Surrogate-model predictions

Task: estimate the ML-r2SCAN+rVV10 result for a hexagonal TaS$_{2}$ (0001)/tetragonal AlInAs$_{2}$ (100) [zincblende (110)] stack (remark: this method failed a lab check: work of separation).
Answer: work of separation 0.6 J/m2

Q: What does ML-r2SCAN+rVV10 give for a cubic TiIr$_{3}$ (110)/rhombohedral PrAlO$_{3}$ (01$\bar{1}$2) stack (remark: this method failed a lab check: work of separation)?
A: The work of separation is 2.2 J/m2.

Q: What does ML-r2SCAN+rVV10 give for a tetragonal MnIr (110)/bcc Nb (100) stack?
A: The work of separation is 4.4 J/m2.

Task: estimate the ML-r2SCAN+rVV10 result for W(110) on ZrSi2(001) (C49 structure) (remark: this method has passed no lab check, and failed one on pairs that react).
Answer: work of separation 4.1 J/m2

Q: What does ML-r2SCAN+rVV10 give for a tetragonal Ta$_{2}$Ni (101)/tetragonal NiF$_{2}$ (100) stack (remark: this method failed a lab check: work of separation)?
A: The work of separation is 1.4 J/m2.

Q: What does ML-r2SCAN+rVV10 give for a MoSi2-type TaNi$_{2}$ (110)/orthorhombic Nb$_{2}$B$_{3}$ (010) stack?
A: The work of separation is 4.4 J/m2.

Q: What does ML-r2SCAN+rVV10 give for a bcc Ta (100)/tetragonal NbP (001) stack?
A: The work of separation is 6.4 J/m2.

Task: estimate the ML-r2SCAN+rVV10 result for a trigonal AgScSe$_{2}$ (10$\bar{1}$0)/orthorhombic PdF$_{4}$ (110) stack.
Answer: work of separation 1.8 J/m2

Task: estimate the ML-r2SCAN+rVV10 result for Pa-3 ZnSe2(100) on P42/mnm FeGa3(001).
Answer: work of separation 2.3 J/m2

Q: What does ML-r2SCAN+rVV10 give for a fcc Pd (110)/AlB2-type YSi$_{2}$ (11$\bar{2}$0) stack?
A: The work of separation is 3.9 J/m2.

Task: estimate the ML-r2SCAN+rVV10 result for a MAX-phase Ti$_{2}$AlN (0001)/monoclinic HfSe$_{3}$ (001) stack (remark: this method failed a lab check: work of separation).
Answer: work of separation 3.1 J/m2

Q: What does ML-r2SCAN+rVV10 give for a cubic Sr$_{3}$SnO (110)/413 MAX phase AlTi$_{4}$N$_{3}$ (0001) stack?
A: The work of separation is 1.3 J/m2.

Task: estimate the ML-r2SCAN+rVV10 result for a cubic AuZn (110)/monoclinic Cu$_{2}$GeSe$_{3}$ (010) stack (remark: this method failed a lab check: work of separation).
Answer: work of separation 1.2 J/m2

Task: estimate the ML-r2SCAN+rVV10 result for a hexagonal AuSn (0001)/TaN (10$\bar{1}$0) (P$\bar{6}$m2) stack.
Answer: work of separation 1.1 J/m2

Task: estimate the ML-r2SCAN+rVV10 result for a trigonal MgBr$_{2}$ (0001)/cubic RuSi (100) stack.
Answer: work of separation 0.4 J/m2

Q: What does ML-r2SCAN+rVV10 give for F-43m BeS(111)A on Pnma CaH2(001)?
A: The work of separation is 1.3 J/m2.

Task: estimate the ML-r2SCAN+rVV10 result for a L12 NbIr$_{3}$ (110)/fcc Cu (110) stack.
Answer: work of separation 4.2 J/m2

Task: estimate the ML-r2SCAN+rVV10 result for a TiSi$_{2}$ (001) (Fddd)/cubic BeS (110) stack (remark: this method failed a lab check: work of separation).
Answer: work of separation 0.8 J/m2

Q: What does ML-r2SCAN+rVV10 give for a MAX-phase V$_{2}$GaC (10$\bar{1}$0)/Td-TaIrTe$_{4}$ (001) stack?
A: The work of separation is 0.8 J/m2.

Q: What does ML-r2SCAN+rVV10 give for a monoclinic HfTe$_{3}$ (001)/tetragonal BaTiO$_{3}$ (210) stack (remark: this method failed a lab check: work of separation)?
A: The work of separation is 0.5 J/m2.

Q: What does ML-r2SCAN+rVV10 give for a β′-NbRu (101)/B$_{27}$-TiB (001) stack?
A: The work of separation is 4.7 J/m2.

Task: estimate the ML-r2SCAN+rVV10 result for a cubic Ni$_{3}$Ge (111)/hexagonal MoSe$_{2}$ (0001) stack (remark: this method failed a lab check: work of separation).
Answer: work of separation 1 J/m2

Task: estimate the ML-r2SCAN+rVV10 result for a β-Mo$_{2}$N (101)/tetragonal Cu$_{2}$CdSiTe$_{4}$ (001) stack (remark: this method failed a lab check: work of separation).
Answer: work of separation 2.8 J/m2

Q: What does ML-r2SCAN+rVV10 give for Pm-3m TiIr3(100) on F-43m GaAs(100) (remark: this method failed a lab check: work of separation)?
A: The work of separation is 3.8 J/m2.